# ML estimates for known or invented materials (not first-principles results)

## ML MoSSe (Se side down) contacted by VTe2
ML-r²SCAN+rVV10 results
unrelaxed work of separation W_sep: 0.30 J m-2

## monolayer GaTe on Pb(110)
ML-r²SCAN+rVV10 results
unrelaxed work of separation W_sep: 0.32 J m-2

## ML SnSe2 contacted by TaC(100)
ML-r²SCAN+rVV10 results
unrelaxed work of separation W_sep: 1.24 J m-2

## ML GeS contacted by NiTe2
ML-r²SCAN+rVV10 results
unrelaxed work of separation W_sep: 0.36 J m-2

## monolayer SnSe on HfTe2
ML-r²SCAN+rVV10 results
unrelaxed work of separation W_sep: 0.33 J m-2

## ML ZrSe2 contacted by TaN(100)
ML-r²SCAN+rVV10 results
unrelaxed work of separation W_sep: 1.69 J m-2

## ML MoSi2N4 contacted by NbSe2
ML-r²SCAN+rVV10 results
unrelaxed work of separation W_sep: 0.30 J m-2

## ML MoSSe (S side down) contacted by Au(100)
ML-r²SCAN+rVV10 results
unrelaxed work of separation W_sep: 0.76 J m-2

## ML BiOCl contacted by TiSe2
ML-r²SCAN+rVV10 results
unrelaxed work of separation W_sep: 0.22 J m-2

## monolayer Bi2Te3 on Pd(111)
ML-r²SCAN+rVV10 results
unrelaxed work of separation W_sep: 1.86 J m-2

## monolayer MoSe2 on Pt(110)
ML-r²SCAN+rVV10 results
unrelaxed work of separation W_sep: 1.51 J m-2

## ML GeS contacted by Cu(111)
ML-r²SCAN+rVV10 results
unrelaxed work of separation W_sep: 1.14 J m-2

## ML h-BN contacted by TaS2
ML-r²SCAN+rVV10 results
unrelaxed work of separation W_sep: 0.28 J m-2

## monolayer BiOI on Sn(100)
ML-r²SCAN+rVV10 results
unrelaxed work of separation W_sep: 0.30 J m-2

## ML MoSi2N4 contacted by Ru(10-10)
ML-r²SCAN+rVV10 results
unrelaxed work of separation W_sep: 0.62 J m-2

## ML BiOI contacted by ZrSiSe
ML-r²SCAN+rVV10 results
unrelaxed work of separation W_sep: 0.24 J m-2

## ML α-In2Se3 (octahedral In down) contacted by Pd(110)
ML-r²SCAN+rVV10 results
unrelaxed work of separation W_sep: 1.82 J m-2

## ML SnO contacted by Pd(100)
ML-r²SCAN+rVV10 results
unrelaxed work of separation W_sep: 2.52 J m-2

## monolayer WSe2 on WSi2(110)
ML-r²SCAN+rVV10 results
unrelaxed work of separation W_sep: 0.67 J m-2

## monolayer MoTe2 on ZrTe2
ML-r²SCAN+rVV10 results
unrelaxed work of separation W_sep: 0.27 J m-2

## monolayer PbI2 on Pd(110)
ML-r²SCAN+rVV10 results
unrelaxed work of separation W_sep: 1.54 J m-2

## ML HfS2 contacted by Ti2CCl2
ML-r²SCAN+rVV10 results
unrelaxed work of separation W_sep: 0.24 J m-2

## ML α-In2Se3 (tetrahedral In down) contacted by Ti(0001)
ML-r²SCAN+rVV10 results
unrelaxed work of separation W_sep: 6.12 J m-2

## ML SnSe2 contacted by Td-WTe2
ML-r²SCAN+rVV10 results
unrelaxed work of separation W_sep: 0.25 J m-2

## ML ZrS3 contacted by Pt(111)
ML-r²SCAN+rVV10 results
unrelaxed work of separation W_sep: 1.41 J m-2

## ML α-In2Se3 (tetrahedral In down) contacted by Ir(100)
ML-r²SCAN+rVV10 results
unrelaxed work of separation W_sep: 2.89 J m-2

## ML Bi2Te3 contacted by Rh(100)
ML-r²SCAN+rVV10 results
unrelaxed work of separation W_sep: 3.07 J m-2

## ML PtSe2 contacted by Ag(111)
ML-r²SCAN+rVV10 results
unrelaxed work of separation W_sep: 0.90 J m-2

## ML SnSe contacted by Cd(10-10)
ML-r²SCAN+rVV10 results
unrelaxed work of separation W_sep: 0.56 J m-2

## ML α-In2Se3 (octahedral In down) contacted by Ru(10-11)
ML-r²SCAN+rVV10 results
unrelaxed work of separation W_sep: 3.69 J m-2

## ML HfS2 contacted by Ru(11-20)
ML-r²SCAN+rVV10 results
unrelaxed work of separation W_sep: 2.78 J m-2

## ML PtTe2 contacted by VS2
ML-r²SCAN+rVV10 results
unrelaxed work of separation W_sep: 0.34 J m-2